Compound  Symmetry  System  Functional  Remark  Energy of defect formation with the Fermi level at the gap centre [eV]
CaZn2O3  Imm2  Zn vacancy, in the growth that favours it most  ML-r2SCAN with HSE06 band edges  further charges may be stable  3.3